Learned estimates of DFT results for known or invented materials (not first-principles results).

[ML-r²SCAN+rVV10] orthorhombic KTbZnTe3 [No. 63]: electron effective mass = 0.52 m_e
[ML-r²SCAN+rVV10] triclinic Nb3Hg2Br11Cl [No. 1]: electron effective mass = 6.0 m_e
[ML-r²SCAN+rVV10] Ir(100) contact to single-layer HfS2: unrelaxed work of separation = 2.03 J/m²
[ML-DFT-r2SCAN] cubic Sc3SnB [No. 221]: resistivity at 300 K = 58 μΩ cm
[ML-r²SCAN+rVV10] Al3Sc(111)/FeB-structured ZrSi(210) (remark: this method failed a lab check): work of separation = 2.40 J/m²
[ML-DFT-HSE06] monoclinic ZnSrO2 [No. 11]: predicted band gap = 3.73 eV
[ML-DFT-r2SCAN] hexagonal Lu3Hf4O5 [No. 174]: predicted band gap = 0.00 eV
[ML-r²SCAN+rVV10] amorphous Sb42P18Si40 (remark: a learned potential made the glass): formation energy = 0.15 eV/atom
[ML-DFT-r2SCAN] rhombohedral La3LuGa4O12 [No. 161]: formation energy = -2.97 eV/atom
[ML-DFT-HSE06] tetragonal InAlP2 [No. 115], phosphorus on the aluminum site (remark: further charges may be stable): transition level above valence band (0/-1) = 2.02 eV
[ML-r²SCAN+U] monoclinic TiCr2O4 [No. 12]: bulk modulus = 176 GPa
[ML-r²SCAN+rVV10] Co2FeAl(111) covered by FeNi(101) (remark: this method failed a lab check): work of separation = 4.51 J/m²
[ML-DFT-r2SCAN] rhombohedral Ca2AuO2Cl(0001) surface [No. 166]: ionization potential = 6.64 eV
[ML-DFT-HSE06] Ga7AlAs8 [F-43m], Mg on Al's site (remark: further charges may be stable): transition level above valence band (0/-1) = 0.04 eV
[ML-DFT-r2SCAN] Li5GaS4 [P21/m]: electronic permittivity = 4.14
[ML-DFT-r2SCAN] orthorhombic TaPt [No. 51], Ta and Pt on each other's sites, charge: 0: energy to exchange two nearby atoms = 1.71 eV
[an ML model of a dielectric-dependent hybrid + spin-orbit coupling] β-Al0.5In0.25Ga1.25O3–β-AlxIn1−xGaO3 (x = 0.5) heterointerface, coherently strained to (−201)-oriented β-Al0.25Ga1.75O3 (remark: this method failed a lab check): electron barrier from the first layer into the second = -0.19 eV
[ML-DFT-r2SCAN] orthorhombic Ni2IrPt3 [No. 65]: plasma frequency = 4.92 eV
[ML-DFT-r2SCAN] tetragonal Ca6Cu2SiRh2Au4 [No. 123]: predicted band gap = 0.00 eV
[ML-r²SCAN+rVV10] Sr11CdSb3As8 [P21]: mean lattice thermal conductivity with one isotope of each element at 300 K by the Boltzmann equation in r2SCAN = 1.09 W/(m K)
[ML-r²SCAN+rVV10] Sr3As4(010) covered by CaMg2Sb2(0001) (remark: this method failed a lab check): work of separation = 0.74 J/m²
[ML-DFT-r2SCAN] tetragonal Sr3In2O6 [No. 139]: static dielectric constant = 24.4
[ML-HSE06 + spin-orbit coupling] In0.1875Al0.5625Ga0.25As–InAs1−xPx (x = 0.5625) heterointerface, coherently strained to (001)-oriented In0.375Al0.625As (remark: this method failed a lab check): electron barrier from the first layer into the second = -0.62 eV
[ML-r²SCAN+rVV10] triclinic C19Cu(021) surface [No. 2]: surface energy = 3.20 J/m2
[ML-DFT-r2SCAN] Na2MgV2O7 [P42/mnm] (remark: without LO-TO splitting): highest zone-center phonon = 998 cm-1
[ML-DFT-HSE06] cubic AuSc4Se2S [No. 217]: predicted band gap = 0.00 eV
[ML-DFT-r2SCAN] AcYO2Se [P21/m]: hole mass = 1.05 m_e
[ML-r²SCAN with HSE06 band edges] MoB on top of β-Ga2O3(-201) (remark: this method failed a lab check): electron barrier = 0.07 eV
[ML-r²SCAN+D3] amorphous Sb6As7Se75Te12 (remark: a learned potential made the glass): formation energy = 0.05 eV/atom
[ML-DFT-r2SCAN] monoclinic LiAcNbN3 [No. 15], neutral nitrogen vacancy, N-rich: formation energy = 3.20 eV
[ML-r²SCAN+rVV10 with HSE06 band edges] AuAl2(111) contact to single-layer MoS2 (remark: this method failed a lab check): electron barrier = 0.49 eV
[ML-DFT-r2SCAN] triclinic Ba7HgAl16O32 [No. 1]: shear modulus = 42.3 GPa